Approximate values: calculated results with some random noise added.

With exchange and correlation described by approximate HSE06, the association energy (neutral defects, positive if bound) for the tin–tin complex (SnIn–SnIn) in bixbyite indium sesquioxide is -0.16 eV.
Estimated segregation energy normalised per defect for a (10-11) grain boundary in Ru with S for its tight atom (approximate LDA (VASP, on a learned potential's structure, mesh ang: 32)): -1.0 eV.
For the aluminum–boron complex (AlGa–BGa) in wurtzite gallium(III) nitride (P6₃mc), the association energy (neutral defects, positive if bound) at the approximate HSE06 level of theory is about -0.2 eV.
The approximate HSE06 with spin–orbit coupling prediction for the valence band step from In₀.₈₇₅Al₀.₁₂₅As₀.₈₇₅Sb₀.₁₂₅ to In₀.₂₅Al₀.₇₅Sb of In0.25Al0.75Sb/In0.875Al0.125As0.875Sb0.125 on InAs(001) is about 0.4 eV.
We consider monolayer MoTe2 on PdTe2, for which the approximate r²SCAN+rVV10 Wad (unrelaxed) is 0.1 J/m².
We consider substitutional Bi on the As site at the Al₀.₂₅Ga₀.₇₅As/GaAs(001) interface (0.78 × 10¹⁴ atoms per square centimeter), for which the approximate r²SCAN change in the band offsets of Al₀.₂₅Ga₀.₇₅As relative to GaAs is 0.0 eV.
Applied to the Cmcm Pd₃S(001)/R3̄m CuRhO₂(101̄4) contact (remark: this method failed a lab check: a barrier's change between two metals on one substrate), approximate r²SCAN+rVV10 with HSE06 band edges gives the n-SBH as 1.0 eV.
Approximate r²SCAN with HSE06 band edges puts the n-SBH for the Si(100)/CoSi interface, with Ti segregated at the interface (remark: this method failed its lab check) at about 0.17 eV.
Method: approximate HSE06; property: migration barrier in the (0 0 1) plane; structure: hafnium interstitial migration in wurtzite beryllia (+4 charge state); value: 2.25 eV.
The table lists the approximate HSE06 3D migration barrier for Na migration by the interstitial mechanism in SrTiO3 (I4/mcm, tetragonal, charge +1) as about 0.66 eV.
Here the ΔG_seg at grain boundaries for Sn in the Ta matrix (T = 400 K) is given by approximate r²SCAN as about -0.44 eV.
Modelling In0.5Al0.25Ga0.25As/InP on InP(110) with approximate HSE06 with spin–orbit coupling, one finds that the conduction band step from In₀.₅Al₀.₂₅Ga₀.₂₅As to InP is 0.0 eV.
For Sb on Si's site next to Se on Si's site in diamond cubic Si (Fd-3m), the (+2/+1) level relative to the valence band maximum expected from approximate r²SCAN is -0.1 eV.
Approximate r²SCAN+rVV10 with HSE06 band edges | monolayer GeI₂ stacked on monolayer SnS | conduction band step from SnS to GeI₂ | -0.8 eV
System: the β-Ga₂O₃(100)/Cr₃Ga interface (remark: this method failed its lab check); functional: approximate r²SCAN with HSE06 band edges; n-SBH: about 0.68 eV.
We consider the magnesium–nitrogen complex (MgTi–NO) in anatase (titania), for which the approximate HSE06 association energy (neutral defects, positive if bound) is about 2.95 eV.
Here the E(impurity at interface) − E(impurity in bulk Si) for aluminum occupying Ge or Si lattice sites at the interface of germanium on (110)-oriented silicon (0.8 × 10¹⁴ atoms per square centimeter) is given by approximate r²SCAN as -0.48 eV.
For CoSi2 on Si(110), with segregated Al (remark: this method failed its lab check), the approximate r²SCAN with HSE06 band edges n-SBH is about 0.4 eV.
